Surrogate-model predictions

When CdI2-type PdTe2 (0001)/A15 Nb3Au (111) is calculated with surrogate r²SCAN+rVV10, the interface separation energy is 3.05 J/m^2.

We ran surrogate r²SCAN+rVV10 on cubic BeSe (110)/tetragonal K2PdCl4 (100) and found that its interface separation energy is 0.12 J/m^2.

We ran surrogate r²SCAN+rVV10 on hexagonal BaAg5 (11-21)/CrB-type NiB (110) and found that its interface separation energy is 2.17 J/m^2.

We ran surrogate r²SCAN+rVV10 on Cmcm HfGe2(010) on P63/mmc WS2(0001) (remark: this method failed a lab check: work of separation) and found that its interface separation energy is 0.76 J/m^2.

We ran surrogate r²SCAN+rVV10 on cubic PdCu3 (111)/tetragonal ZrH2 (101) and found that its interface separation energy is 2.66 J/m^2.

When face-centered cubic Au (111)/cubic ScS (100) is calculated with surrogate r²SCAN+rVV10, the interface separation energy is 1.82 J/m^2.

When a film of Ir (111) on LaScO3 (001) is calculated with surrogate r²SCAN+rVV10 (remark: this method failed a lab check: a work of adhesion's change between two substrates), the work of interfacial separation per unit area is 1.54 J/m^2.

We ran surrogate r²SCAN+rVV10 on Fd-3m LaRh2(110) on R-3c LaAlO3(10-14) (remark: this method failed a lab check: work of separation) and found that its interface separation energy is 1.78 J/m^2.

We ran surrogate r²SCAN+rVV10 on inverse perovskite Ti3AlN (100)/orthorhombic ScGe (001) and found that its interface separation energy is 2.5 J/m^2.

We ran surrogate r²SCAN+rVV10 on a film of Cu3Au (111) on Ta2C (01−12) (remark: this method has passed no lab check, and failed one on pairs that react) and found that its work of interfacial separation per unit area is 3.52 J/m^2.

When hexagonal Tc (10-11)/cubic CoSi2 (111) is calculated with surrogate r²SCAN+rVV10, the interface separation energy is 4.38 J/m^2.

We ran surrogate r²SCAN+rVV10 on orthorhombic Ru5Si3 (010)/hexagonal LaSeF (10-12) (remark: this method failed a lab check: work of separation) and found that its interface separation energy is 1.88 J/m^2.

We ran surrogate r²SCAN+rVV10 on rhombohedral LiPb (11-20)/hexagonal Be (10-10) and found that its interface separation energy is 1.63 J/m^2.

When a film of Ni (111) on NbB (010) is calculated with surrogate r²SCAN+rVV10 (remark: this method has passed no lab check, and failed one on pairs that react), the work of interfacial separation per unit area is 4.66 J/m^2.

We ran surrogate r²SCAN+rVV10 on orthorhombic FeAl3Si2 (001)/anti-K2NiF4-type Ca4P2O (101) (remark: this method failed a lab check: work of separation) and found that its interface separation energy is 1.54 J/m^2.

We ran surrogate r²SCAN+rVV10 on a film of Pd (111) on Mo2N (101) (remark: this method has passed no lab check, and failed one on pairs that react) and found that its work of interfacial separation per unit area is 3.69 J/m^2.

We ran surrogate r²SCAN+rVV10 on tetragonal TiAl (001)/cubic K2Se (111) (remark: this method failed a lab check: work of separation) and found that its interface separation energy is 0.32 J/m^2.

When a film of Ce (111) on 4H-type SiC (10−10) is calculated with surrogate r²SCAN+rVV10 (remark: this method failed its lab check), the work of interfacial separation per unit area is 3.58 J/m^2.

We ran surrogate r²SCAN+rVV10 on orthorhombic Ir2Si (001)/monoclinic Ni3Sn4 (001) and found that its interface separation energy is 2.83 J/m^2.

When hexagonal Nb3Se4 (10-10)/monoclinic TaSb2 (001) is calculated with surrogate r²SCAN+rVV10, the interface separation energy is 1.66 J/m^2.

When cubic ZrN (100)/A15 Cr3Si (111) is calculated with surrogate r²SCAN+rVV10, the interface separation energy is 3.81 J/m^2.

When tetragonal Ti4O5 (101)/orthorhombic BaPd (111) is calculated with surrogate r²SCAN+rVV10, the interface separation energy is 2.14 J/m^2.

When rhombohedral B (01-12)/orthorhombic MgSiN2 (010) is calculated with surrogate r²SCAN+rVV10, the interface separation energy is 3.86 J/m^2.

We ran surrogate r²SCAN+rVV10 on R-3m NaYS2(10-14) on Ibam SiS2(010) and found that its interface separation energy is 0.35 J/m^2.

We ran surrogate r²SCAN+rVV10 on trigonal CdAs2O6 (10-11)/cubic CdTe (110) and found that its interface separation energy is 0.45 J/m^2.

We ran surrogate r²SCAN+rVV10 on hexagonal WN (10-10)/tetragonal Ti4O5 (100) and found that its interface separation energy is 2.52 J/m^2.

We ran surrogate r²SCAN+rVV10 on Pm-3m HoTl(110) on Fm-3m NdTe(100) and found that its interface separation energy is 1.18 J/m^2.

When P63/mmc YSF(10-10) on F-43m BeTe(110) is calculated with surrogate r²SCAN+rVV10, the interface separation energy is 0.7 J/m^2.

When rhombohedral SrSn2As2 (0001)/hexagonal Nd (0001) is calculated with surrogate r²SCAN+rVV10, the interface separation energy is 1.41 J/m^2.

We ran surrogate r²SCAN+rVV10 on a film of In (101) on CdF2 (111) (remark: this method failed a lab check: a work of adhesion's change between two substrates) and found that its work of interfacial separation per unit area is 0.57 J/m^2.

When cubic Ba3SnO (100)/tetragonal MoO2 (001) is calculated with surrogate r²SCAN+rVV10, the interface separation energy is 1.73 J/m^2.

We ran surrogate r²SCAN+rVV10 on tetragonal TaAs (103)/TiSi2 (021) (Cmcm) and found that its interface separation energy is 2.79 J/m^2.